The numbers that follow are not calculations or measurements: all are machine-learned estimates of what the specified method would give. Some random noise has been added.

Estimated HSE06 predicts the binding energy (positive if they attract) (between neutral defects) for the boron-cadmium pair (B_i–Cd_Ga) in zinc-blende gallium antimonide to be 1.2 eV.
At the estimated HSE06 level, the total complex binding energy (summed formation energies of the neutral constituents minus that of the neutral cluster) for the vacancy-centred Ga2V cluster in diamond cubic silicon (Fd-3m) is about 3.0 eV.
System: 1L MoTe₂ containing a single Cr atom replacing Te and Bi at a site normally held by Mo as nearest neighbours; functional: estimated HSE06; neutral-pair binding energy (positive when the pair is more stable than its separate neutral parts): about 1.7 eV.
Within estimated r²SCAN, the bulk-to-interface segregation energy for an extra N atom between lattice sites at the interface between YPt₃ (relaxed from COD 1537937) and Ge(111) (remark: an idealized interface) comes to about -2.5 eV.
The estimated r²SCAN number for the interfacial segregation energy of the a-TaYO₄/Si(100) interface with one Mg atom in place of a host Si atom (remark: an idealized interface; a learned potential made the glass) is -2.5 eV.
With exchange and correlation described by estimated HSE06, the complex binding energy for neutral defects (positive if bound) for V_Sc–H_O in cubic scandium oxide (Ia-3) is 2.0 eV.
Within the estimated HSE06 approximation, the total binding energy (fully separated minus clustered, neutral charge states throughout) for a single Zn2As2V defect in diamond cubic Si takes the value about 7.1 eV.
According to estimated r²SCAN, the work of separation for an interface holding Cl at an areal density of 10.8 nm^-2 between Os(0001) and B-terminated TiB₂(0001) (aluminium diboride structure) (remark: not checked against measurements) equals 0.66 J/m².
